ML-r2SCAN+rVV10 predicts that amorphous B63Al21Hf16 oxynitride with 41% N (remark: a learned potential made the glass) has a density ρ of 3.83 g/cc.
ML-r2SCAN predicts that Np₄S₃O₇ in I4̄2d has a low-frequency dielectric constant of 26.6.
ML-HSE06 + SOC predicts that the In₀.₅Ga₀.₅As₀.₈₇₅Sb₀.₁₂₅/AlPSb (Sb fraction 0.9375) interface (substrate: InP(001)) (remark: this method failed a lab check) has a VBO (first layer − the second layer) of -0.21 eV.
ML-r2SCAN gives Sm2Fe2S5 in Cmc21 (at 300 K) a lattice thermal conductivity without isotope scattering of 1.06 W/m-K.
ML-r2SCAN predicts that amorphous Se₀.₅₆Ge₀.₃₁As₀.₁₃ (remark: a learned potential made the glass) has a static k value of 11.5.
ML-r2SCAN gives CuTb₂InS₄ in R3 a hole eff. mass of 1.08 m0.
ML-r2SCAN predicts that VHgBi₂O₆ in P2₁ has a shear modulus μ of 23.6 GPa.
ML-r2SCAN+rVV10 gives a Heusler Co₂FeGa(111)/tetragonal Mn₂Au(110) stack (remark: this method failed a lab check) a work of separation W_sep of 3.50 J m⁻².